# A fitted model's guesses

We ran an ML model of a dielectric-dependent hybrid+SOC on a β-Al<sub>1.25</sub>In<sub>0.5</sub>Ga<sub>0.25</sub>O<sub>3</sub>/β-Al<sub>1.25</sub>In<sub>0.25</sub>Ga<sub>0.5</sub>O<sub>3</sub> heterostructure, strained to β-AlIn<sub>0.25</sub>Ga<sub>0.75</sub>O<sub>3</sub> (010) (remark: this method failed a lab check) and found that its electron barrier from the first layer into the second is 0.4 eV.